ML estimates for known or invented materials.

With an ML model of the study of adsorption in HSE06 (starting from r2SCAN's structures), we obtain for the (310) face of monoclinic TaSbO5 (Cc) a HSE06 ΔE_ads(O) of 2.64 eV.

With an ML model of the study of adsorption in HSE06+D4 (starting from r2SCAN's structures), we obtain for the (010) surface of Sr3Ga2O6 (P-1) a H adsorption energy (HSE06+D4) of 0.62 eV.

Calculations on the (101) face of tetragonal Er5TlGa2 (I4/mcm) with an ML model of the study of adsorption in HSE06+D4 (starting from r2SCAN's structures) yield a N adsorption energy (HSE06+D4) of -3.08 eV.

With ML-RPBE, we obtain for the (001) face of tetragonal Ag3SbTe4 (I-42m) a ΔE_CO* (RPBE) of -0.06 eV.

Calculations on the (114) face of tetragonal Ru7Zn (I4/mmm) with ML-DFT (r2SCAN) yield a F adsorption energy (r2SCAN) of -0.70 eV.

Calculations on the (11-1) face of monoclinic Ti2Ir2O7 (C2/c) with ML-DFT (r2SCAN) yield a H adsorption energy (r2SCAN) of -1.07 eV.

Calculations on the (102) face of tetragonal Sc5Zn2Sb (I4/mcm) with ML-RPBE yield an oxygen adsorption energy calculated with the RPBE functional of -3.56 eV.

With ML-RPBE, we obtain for the (103) face of tetragonal Y3HfIr4 (P4/mmm) a ΔE_OH* (RPBE) of -1.63 eV.

With ML-DFT (r2SCAN), we obtain for the (10-12) surface of Co7Se8 (P3121) a S adsorption energy (r2SCAN) of -0.13 eV.

Calculations on the (0001) face of trigonal KBaAgH4 (P3m1) with an ML model of the study of adsorption in HSE06+D4 (starting from r2SCAN's structures) yield an E_ads of CO (HSE06+D4) of -0.42 eV.

With ML-RPBE, we obtain for the (0001) face of trigonal DyFe2Zn (P-3m1) a hydrogen adsorption energy calculated with the RPBE functional of -0.53 eV.

Calculations on the (001) surface of Mg8NiAu2 (C2/m) with an ML model of the study of adsorption in HSE06 (starting from r2SCAN's structures) yield a HSE06 ΔE_ads(H) of -0.22 eV.

With ML-BEEF-vdW, on RPBE's structures, we obtain for the (001) face of tetragonal Ru8W2N15O10 (P4/mmm) a BEEF-vdW hydrogen adsorption energy E_ads of -0.52 eV.

With an ML model of the study of adsorption in HSE06 (starting from r2SCAN's structures), we obtain for the (0001) face of rhombohedral HgGa4Sb4S (R3m) a HSE06 ΔE_ads(O) of 1.48 eV.

With an ML model of the study of adsorption in HSE06+D4 (starting from r2SCAN's structures), we obtain for the (11-22) face of hexagonal ordered SrAgAs0.5P0.5 (P-6m2) an E_ads of CO (HSE06+D4) of -0.76 eV.

Calculations on the (10-2) face of monoclinic MgBeV4O12 (P21/c) with ML-DFT (r2SCAN) yield an O adsorption energy (r2SCAN) of 3.23 eV.

Calculations on the (11-1) face of monoclinic MgGa11Nb3O24 (Cm) with ML-RPBE yield a hydrogen adsorption energy calculated with the RPBE functional of -0.06 eV.

Calculations on the (31-1) face of monoclinic Zr2Ti2N3 (C2/m) with an ML model of the study of adsorption in HSE06 (starting from r2SCAN's structures) yield a HSE06 ΔE_ads(O) of -2.40 eV.

Calculations on the (111) face of monoclinic BaHo2S4 (P2/m) with an ML model of the study of adsorption in HSE06+D4 (starting from r2SCAN's structures) yield an O adsorption energy (HSE06+D4) of 1.20 eV.

Calculations on the (10-11) face of trigonal MgAg3Zn8 (P3m1) with ML-RPBE yield a ΔE_OH* (RPBE) of -0.56 eV.

Calculations on the (100) face of orthorhombic MnPbCu (Cmce) with an ML model of the study of adsorption in HSE06+D4 (starting from r2SCAN's structures) yield an E_ads of CO (HSE06+D4) of -0.91 eV.

Calculations on the (11-29) face of rhombohedral Y6U2P3O22 (R3) with ML-DFT (r2SCAN) yield a CH3 adsorption energy (r2SCAN) of 0.19 eV.

Calculations on the (20-1) face of monoclinic Ca2CuSc3 (Cm) with ML-BEEF-vdW, on RPBE's structures yield a BEEF-vdW hydrogen adsorption energy E_ads of -0.84 eV.

Calculations on the (111) face of orthorhombic MnGa3Sn2 (Pnma) with ML-RPBE yield a hydrogen adsorption energy calculated with the RPBE functional of 0.04 eV.

Calculations on the (010) face of orthorhombic Lu2Ni2Cd (Cmmm) with ML-DFT (r2SCAN) yield a F adsorption energy (r2SCAN) of -2.74 eV.

Calculations on the (001) face of monoclinic Li2Y2FeS5 (C2/m) with an ML model of the study of adsorption in HSE06+D4 (starting from r2SCAN+rVV10's structures) yield a S adsorption energy (HSE06+D4) of 0.25 eV.

Calculations on the (110) surface of Ni6SiS2 (I-4m2) with ML-DFT (r2SCAN) yield a H adsorption energy (r2SCAN) of -0.54 eV.

With ML-RPBE, we obtain for the (110) face of tetragonal ErSi2 (erbium disilicide) (I4/mmm) an oxygen adsorption energy calculated with the RPBE functional of -1.14 eV.

Calculations on the (0001) face of trigonal HfTi2Nb2Co2 (P-3) with ML-RPBE yield a hydrogen adsorption energy calculated with the RPBE functional of -0.86 eV.

Calculations on the (001) surface of Ti4As5 (I4/m) with an ML model of the study of adsorption in HSE06+D4 (starting from r2SCAN's structures) yield a H adsorption energy (HSE06+D4) of 0.06 eV.

With ML-DFT (r2SCAN), we obtain for the (10-11) face of rhombohedral Ba3Pd7C2 (R-3m) an OH adsorption energy (r2SCAN) of -1.40 eV.

With ML-RPBE, we obtain for the (041) face of orthorhombic Tm5Ni2In4 (Pbam) a ΔE_CO* (RPBE) of -1.78 eV.